# Learned estimates of DFT results for materials that may not exist (not calculations)

* Mn₃Co₂Ge₃Se₃S₁₁ [I4₁/a, no. 88]: ML-r²SCAN and r²SCAN+rVV10 largest ωLO among the polar modes 408 cm^-1
* BaGe₂O₄ [Pnma, no. 62]: ML-r²SCAN+U and HSE06 largest ωLO among the polar modes 837 cm^-1
* barium indium gallium nitride (Ba₃In₂Ga₇N₁₁) [P2₁/m, no. 11]: ML-r²SCAN+rVV10 and r²SCAN largest ωLO among the polar modes 746 cm^-1
* TiGe₃N₅ [Pnma, no. 62]: ML-r2SCAN largest ωLO among the polar modes 919 cm^-1
* potassium sodium gold oxide (KNa₂AuO₂) [Pnnm, no. 58]: ML-r2SCAN largest ωLO among the polar modes 630 cm^-1
* barium indium iron telluride (Ba₂InFeTe₅) [I4₁/amd, no. 141]: ML-r²SCAN+rVV10 and HSE06 largest ωLO among the polar modes 242 cm^-1
* strontium cadmium technetium oxide (SrCdTc₂O₆) [Cmmm, no. 65]: ML-r2SCAN largest ωLO among the polar modes 748 cm^-1
* PuOF [P4/nmm]: ML-r²SCAN and PBEsol+U largest ωLO among the polar modes 538 cm^-1
* CdClF [R3̄m, no. 166]: ML-r²SCAN and r²SCAN+rVV10 largest ωLO among the polar modes 366 cm^-1
* KH₁₀C₁₀P₂O₂Br [C2, no. 5]: ML-r²SCAN and r²SCAN+rVV10 largest ωLO among the polar modes 3428 cm^-1
* lanthanum tin sulfide (La₂Sn₂S₇) [Fd3̄m, no. 227]: ML-r2SCAN largest ωLO among the polar modes 341 cm^-1
* CaSm2O4 [Pbam]: ML-r2SCAN largest ωLO among the polar modes 590 cm^-1
* La4GdScTeO12 [C2/m]: ML-r2SCAN largest ωLO among the polar modes 711 cm^-1
* CsAu(IO₃)₄ [C2, no. 5]: ML-r2SCAN largest ωLO among the polar modes 861 cm^-1
* La₃BO₃N₂ [Pnma, no. 62]: ML-r2SCAN largest ωLO among the polar modes 1299 cm^-1
* Sr₄GeSe₅ [I4̄, no. 82]: ML-r²SCAN and r²SCAN+rVV10 largest ωLO among the polar modes 209 cm^-1
* US₂I [Cmcm, no. 63]: ML-r²SCAN+rVV10 and HSE06 largest ωLO among the polar modes 381 cm^-1
* copper magnesium titanium sulfide (Cu₂MgTiS₄) [I4̄, no. 82]: ML-r²SCAN and r²SCAN+rVV10 largest ωLO among the polar modes 453 cm^-1
* FeN₂O₂ [P2₁/m, no. 11]: ML-r²SCAN+rVV10 and HSE06 largest ωLO among the polar modes 2379 cm^-1
* CuTaCl6 [R-3]: ML-r2SCAN largest ωLO among the polar modes 367 cm^-1
* InGa₂GeS₄ [Fddd, no. 70]: ML-r²SCAN+rVV10 and r²SCAN largest ωLO among the polar modes 369 cm^-1
* potassium tantalum selenide (K₃TaSe₄) [Pnma, no. 62]: ML-r²SCAN+rVV10 and r²SCAN largest ωLO among the polar modes 300 cm^-1
* potassium indium selenide (KInSe₂) [C2/c, no. 15]: ML-r²SCAN+rVV10 and HSE06 largest ωLO among the polar modes 241 cm^-1
* Be2Zn2Si3Te25N12 [P2]: ML-r²SCAN+rVV10 and r²SCAN largest ωLO among the polar modes 1252 cm^-1